These calculated values have been blurred a little, so none is exact

CuAu-I ordered InGaAs2 [P-4m2], S on As's site next to Zn on Ga's site, an ordered alloy
functional: approximate HSE06
binding energy of the complex (positive if bound) for neutral defects: 1.89 eV

HZO (HfZrO4) [Pc], fluorine-silicon pair (F(O)–Si(Hf)), compositionally ordered alloy
functional: approximate HSE06
binding energy of the complex (positive if bound) for EF at midgap: 1.02 eV

wurtzite gallium nitride, carbon-scandium pair (C(N)–Sc(Ga))
functional: approximate HSE06
E(3+/0) - E_VBM: 0.64 eV

B4 zinc oxide, nitrogen-vacancy pair (N(O)–Va(Zn))
functional: approximate HSE06
remark: N_O–v_Zn(+3) can rearrange into a lower defect; N_O–v_Zn can rearrange into a lower defect
E(3+/+) - E_VBM: 1.68 eV

w-aluminum nitride, calcium-calcium pair (Ca(Al)–Ca(Al))
functional: approximate HSE06
binding energy of the complex (positive if bound) for (Ca(Al)-Ca(Al))^{+} from Ca(Al)^{0} + Ca(Al)^{+}: 0.55 eV

diamond cubic Si [Fd-3m], Bi on Si's site next to interstitial Si
functional: approximate HSE06
binding energy of the complex (positive if bound) for (Bi(Si)-Si(i))^{+} from Bi(Si)^{+} + Si(i)^{0}: 0.36 eV

molybdenite (molybdenum disulfide) [P63/mmc], oxygen-vacancy pair (O(S)–Va(Mo))
functional: approximate HSE06
binding energy of the complex (positive if bound) for (O(S)-Va(Mo))^{0} from O(S)^{0} + Va(Mo)^{0}: 0.45 eV

bixbyite indium oxide [Ia-3], molybdenum-hydrogen pair (Mo(In)–H(i))
functional: approximate HSE06
binding energy of the complex (positive if bound) for EF at midgap: -1.13 eV

4H-silicon carbide, substitutional boron impurity at the carbon site next to a substitutional vanadium impurity at the silicon site
functional: approximate HSE06
binding energy of the complex (positive if bound) for (B(C)-vanadium(Si))^{2-} from B(C)^{-} + vanadium(Si)^{-}: -0.88 eV

IGZO (InGaZnO4) [P2/m], vacancy-hydrogen pair (Va(O)–H(i)), compositionally ordered alloy
functional: approximate HSE06
binding energy of the complex (positive if bound) for neutral defects: 1.1 eV

monoclinic hafnium oxide, niobium-vacancy pair (Nb(Hf)–Va(O))
functional: approximate HSE06
E(2+/+) - E_VBM: 3.36 eV

fluorite-type calcium fluoride [Fm-3m], diffusion of the Sn(Ca)-Va(Ca) complex, q = 0
functional: approximate r2SCAN
energy barrier for three-dimensional migration: 1.57 eV